Sr3BRhO6 (No. 167) | ML-hybrid DFT (HSE06) | high-frequency dielectric constant: 3.85
Rb2AgYCl6 (No. 225) | ML-DFT (r2SCAN) | clamped-ion permittivity ε_∞ computed with the r2SCAN functional: 2.94
InBMo2O8 (No. 167) | ML-DFT (r2SCAN) | clamped-ion permittivity ε_∞ computed with the r2SCAN functional: 3.51
ZnCr2HgBiP2O12 (No. 4) | ML-PBEsol+U | high-frequency dielectric constant: 4.66